Estimated by a model fitted to DFT

We ran surrogate HSE06 on the Lu–Mo complex (Lu_Zn–Mo_Zn) in ZnO and found that its binding energy Eb (positive = bound) for neutral defects is -0.08 eV.
We ran ML-HSE06 on the N–Fe complex (N_O–Feᵢ) in m-HfO₂ (remark: shallow levels aren't counted) and found that its (+2/+3) defect level above the top of the valence band is 1.28 eV.
We ran ML-HSE06 on the Ba–Cl complex (Ba_Zr–Cl_O) in monoclinic ZrO₂ in P2₁/c (remark: shallow levels aren't counted) and found that its (-2/-1) defect level below the bottom of the conduction band is 0.14 eV.
We ran ML-predicted HSE06 on I on O's site next to interstitial F in alpha-quartz SiO2 in P3221 and found that its binding energy Eb (positive = bound) for neutral defects is 6.06 eV.